Estimates from a network trained on simulations for known or invented materials:

With ML-r²SCAN+rVV10 with HSE06 band edges, we obtain for Tl(0001)/LiCl(110) an n-type Schottky barrier height of 3.47 eV.

With ML-r2SCAN, we obtain for a-SiO$_{2}$ with a TaY metal gate (remark: a learned potential made the glass) an unrelaxed W$_{ad}$ of 3.02 J/m^2.

Calculations on rhombohedral PbGe$_{2}$I$_{6}$ [R$\bar{3}$] with ML-r²SCAN+rVV10 yield a m$_{h}$ of 1.47 m_0.

Calculations on trigonal C$_{12}$H$_{14}$S$_{6}$N$_{2}$ [P$\bar{3}$] with ML-HSE06 yield an estimated band gap E$_{g}$ of 3.38 eV.